Approximate values from a learned model (not first-principles results):

formula; symmetry; functional; remark; top optical phonon [cm-1]
C14H15FN4O4; #2; ML-r²SCAN+rVV10; without LO-TO splitting; 3317
Sc2Al4V5Fe6Ru; P4/nmm; ML-r²SCAN; without LO-TO splitting; 398